formula; symmetry; theory; formation energy [eV per atom]
Ga4Pt3PdSr2; P-4m2, No. 115; ML-r²SCAN; -0.90